Machine-learning estimates, not calculations

Compound, Theory, Remark, Work of separation [J/m²]
Mo3Si(110)/BaF2(110) junction, estimated r2SCAN+rVV10, this method failed a lab check: work of separation, 1.12
CuPd(110)/SiC(11−20) (4H type) interface, estimated r2SCAN+rVV10, this method failed its lab check, 3.08
ZrSi2(010)/LaCuO3(10-14) junction, estimated r2SCAN+rVV10, -, 4.29
Ni3Ge(100)/TaSi2(10-11) junction, estimated r2SCAN+rVV10, -, 5.45
TaC(100)/Pd3S(110) junction, estimated r2SCAN+rVV10, -, 2.23
TiSe2(0001)/Nb(111) junction, estimated r2SCAN+rVV10, -, 2.3
La(001)/C-terminated antiperovskite-structured Ti3AlC(111) interface, estimated r2SCAN+rVV10, "this method has passed no lab check, and failed one on pairs that react", 3.04
Pm-3m TmTl(110) on Fm-3m Pb(110), estimated r2SCAN+rVV10, -, 1.38